Estimates for ideal, clean interfaces

Within surrogate r²SCAN+rVV10, a L12 CuAu3(110)/orthorhombic LaScO3(001) junction (remark: this method failed a lab check: work of separation) is found to have a work of separation of 1.56 J/m².